Surrogate-model predictions

We ran ML-predicted r2SCAN+rVV10 on the P4/mmm CuAu(101)/Fm3̄m TaC(100) interface and found that its work of separation is 2.1 J m-2. When the I4/mcm Ta₂Si(112)/P6₃mc MgTe(101̄0) interface is calculated with ML-predicted r2SCAN+rVV10 (remark: this method failed a lab check: work of separation), the work of separation is 1.6 J m-2. We ran ML-predicted r2SCAN+rVV10 on P63/mmc Er(0001) on P-3m1 BaMg2Sb2(0001) (remark: this method failed a lab check: work of separation) and found that its work of separation is 1.5 J m-2. When the P6₃/mmc Be(0001)/P6₃/mcm Hf₅Al₃N(101̄1) interface is calculated with ML-predicted r2SCAN+rVV10, the work of separation is 2.9 J m-2. We ran ML-predicted r2SCAN+rVV10 on the P6̄m2 TaN(101̄0)/Im3̄m Cs(111) interface and found that its work of separation is 0.9 J m-2. When the Fm3̄m TaC(100)/Fm3̄m Co₂MnGa(100) interface is calculated with ML-predicted r2SCAN+rVV10, the work of separation is 3.3 J m-2. When the Pm3̄m ZrRu(110)/R3̄m NaRhO₂(0001) interface is calculated with ML-predicted r2SCAN+rVV10 (remark: this method failed a lab check: work of separation), the work of separation is 0.9 J m-2. We ran ML-predicted r2SCAN+rVV10 on the P6₃/mmc Co(0001)/I4̄2d AgGaS₂(110) interface (remark: this method failed a lab check: work of separation) and found that its work of separation is 1.9 J m-2. When the Fm3̄m TaC(100)/P3̄m1 TiSe₂(0001) interface is calculated with ML-predicted r2SCAN+rVV10, the work of separation is 1.1 J m-2. We ran ML-predicted r2SCAN+rVV10 on the I4/m Ti₄O₅(101)/Fd3̄m TiW(111) [bcc (111)] interface and found that its work of separation is 4.6 J m-2. When the Amm2 BaTiO₃(100)/P3̄m1 La₂O₂Se(011̄1) interface is calculated with ML-predicted r2SCAN+rVV10, the work of separation is 1.5 J m-2. When the P4/nmm TaMoN(001)/I4/mmm MoSi₂(001) interface is calculated with ML-predicted r2SCAN+rVV10, the work of separation is 3.3 J m-2.